A fitted model's guesses for real and hypothetical materials.

[ML-r2SCAN meta-GGA] Hf5SnW2C (space group No. 5): bulk modulus B = 162 GPa
[ML-r2SCAN+rVV10] K2CaBi2 (space group No. 166): bulk modulus B = 18 GPa
[ML-r2SCAN meta-GGA] CaUAuSe3 (space group No. 11): bulk modulus B = 48 GPa
[ML-r2SCAN meta-GGA] Mg3Pt2In (space group No. 227): bulk modulus B = 98 GPa
[ML-r2SCAN meta-GGA] La4Al10Pd11Ru12Au3 (space group No. 123): bulk modulus B = 151 GPa
[ML-r2SCAN meta-GGA] Hf3Zn4TeSe9S3 (space group No. 2): bulk modulus B = 33 GPa
[ML-r2SCAN meta-GGA] Lu2ScGa3O9 (space group No. 166): bulk modulus B = 194 GPa
[ML-r2SCAN meta-GGA] Y3Cu10Ni5 (space group No. 111): bulk modulus B = 134 GPa
[ML-r2SCAN meta-GGA] Rb2Sn(PO4)2 (space group P-1): bulk modulus B = 42 GPa
[ML-r2SCAN+rVV10] ZrRhSb (space group No. 216): bulk modulus B = 153 GPa
[ML-r2SCAN+U+rVV10] Ba3Mn2O7 (space group No. 36): bulk modulus B = 110 GPa
[ML-r2SCAN meta-GGA] Ag5LaSe4 (space group C2/m): bulk modulus B = 52 GPa